Calculated results with some random noise added

We ran approximate HSE06 on Sr at the La position adjacent to Sr at the La position (Sr_La–Sr_La) in hexagonal lanthanum sesquioxide and found that its binding energy of the complex for Fermi energy at the conduction band edge (positive means attraction) is -0.5 eV. We ran approximate HSE06 on Ca at the Zr position adjacent to Hf at the Zr position (Ca_Zr–Hf_Zr) in monoclinic zirconium(IV) oxide (P21/c) (remark: the host may rearrange around Ca_Zr–Hf_Zr(0); the host may rearrange around Ca_Zr(0)) and found that its binding energy of the complex for Fermi level at the host's own trapped hole's level (positive means attraction) is -0.21 eV. We ran approximate HSE06 on S at the O position adjacent to W at the Hf position (S_O–W_Hf) in monoclinic hafnium(IV) oxide (remark: a level of S_O–W_Hf may be missing) and found that its binding energy of the complex for S_O•• + W_Hf•• -> (S_O–W_Hf)•••• (positive means attraction) is -0.64 eV. We ran approximate HSE06 on C on Si's site next to P on Si's site in alpha-quartz SiO2 (P3221) (remark: the host may rearrange around C_Si–P_Si(-1)) and found that its binding energy of the complex for C_Si× + P_Si′ -> (C_Si–P_Si)′ (positive means attraction) is 1.54 eV. When C at the B position adjacent to C at the B position (C_B–C_B) in h-boron nitride (P63/mmc) is calculated with approximate HSE06, the acceptor level (0/−) above Ev is 4.72 eV. We ran approximate HSE06 on Cu on Ga's site next to Sn on Ga's site in zinc-blende GaAs (F-43m) (remark: at or just beyond a band edge in HSE06) and found that its donor level (+/0) above Ev is 0.22 eV. We ran approximate HSE06 on C at the O position adjacent to Ge at the In position (C_O–Ge_In) in bixbyite diindium trioxide (remark: at or just beyond a band edge in HSE06) and found that its transition level (3+/0) below Ec is 0.14 eV. We ran approximate HSE06 on Ag diffusing interstitially in ZnO (zinc monoxide) (charge state +1) and found that its E_mig within the (0 0 1) plane is 0.74 eV. We ran approximate HSE06 on Ga at the Al position adjacent to the H interstitial (Ga_Al–H_i) in α-aluminum(III) oxide (remark: some electrons of Ga_Al–H_i(-2) may be the host's own) and found that its binding energy of the complex for Ga_Al′ + H_i′ -> (Ga_Al–H_i)′′ (positive means attraction) is 0.83 eV. We ran approximate HSE06 on N diffusing interstitially in rutile germanium(IV) oxide (P42/mnm) (charge state +1) and found that its ΔEm for 3D migration is 1.23 eV. We ran approximate HSE06 on Sn at the Ga position adjacent to interstitial O (Sn_Ga–O_i) in monoclinic gallium sesquioxide and found that its binding energy of the complex for Sn_Ga• + O_i• -> (Sn_Ga–O_i)•• (positive means attraction) is -0.39 eV. We ran approximate HSE06 on F on O's site next to N on O's site in ZrSiO4 (I41/amd) (remark: F_O–N_O(+5) may not be converged; the host may rearrange around F_O–N_O(+5); the host may rearrange around N_O(+4)) and found that its binding energy of the complex for F_O• + N_O•••• -> (F_O–N_O)••••• (positive means attraction) is -0.59 eV. When Se on S's site next to a vacancy of S in 2H-MoS2 (P63/mmc) is calculated with approximate HSE06, the binding energy of the complex for Fermi energy at the valence band edge (positive means attraction) is -0.13 eV. We ran approximate HSE06 on Al at the Sc position (Al_Sc) in bixbyite scandium sesquioxide and found that its donor level (+/0) above Ev is 0.1 eV. When Ca on Al's site next to Ge on Al's site in wurtzite AlN (P63mc) is calculated with approximate HSE06, the double donor level (2+/+) below Ec is 5.93 eV. We ran approximate HSE06 on Al on Si's site next to B on Si's site in 4H-SiC (P63mc) and found that its double acceptor level (−/2−) below Ec is 2.22 eV. When a substitutional Al atom adjacent to a substitutional Al atom (Al_C–Al_C) in C (carbon) (Fd-3m) is calculated with approximate HSE06, the binding energy of the complex for neutral pair from neutral constituents (positive means attraction) is 3.04 eV. We ran approximate r²SCAN on Br migration by the interstitial mechanism in HfZrO4 (Pc) (ordered ferroelectric, charge +1) and found that its energy barrier for migration along [0 0 1] is 1.24 eV. When Cl at the Te position adjacent to a Te vacancy (Cl_Te–V_Te) in CdTe (cadmium(II) telluride) is calculated with approximate HSE06, the binding energy of the complex for Fermi energy at the valence band edge (positive means attraction) is -0.49 eV. When C at the S position adjacent to C at the S position (C_S–C_S) in 2H-tungsten(IV) sulfide is calculated with approximate HSE06, the binding energy of the complex for C_S′ + C_S× -> (C_S–C_S)′ (positive means attraction) is 0.79 eV. We ran approximate HSE06 on As on Si's site next to Te on Si's site in diamond cubic Si (Fd-3m) and found that its double donor level (2+/+) above Ev is 0.15 eV. When Sn migration by the interstitial mechanism in Cu2O (Pn-3m) (cuprite, charge 0) is calculated with approximate r²SCAN (remark: The lowest form's or the saddle's largest moves, in the smaller cell and then in HSE06, add up to over 0.8 Å, so HSE06's value is less sure), the ΔEm for 3D migration is 0.72 eV. We ran approximate HSE06 on In on Ga's site next to a vacancy of Ga in wurtzite GaN (P63mc) (remark: In_Ga–v_Ga can rearrange into a lower defect) and found that its binding energy of the complex for In_Ga× + V_Ga′′ -> (In_Ga–V_Ga)′′ (positive means attraction) is 0.26 eV. When Ti at the Si position adjacent to the H interstitial (Ti_Si–H_i) in β-trisilicon tetranitride is calculated with approximate HSE06, the binding energy of the complex for Ti_Si× + H_i′ -> (Ti_Si–H_i)′ (positive means attraction) is 0.76 eV.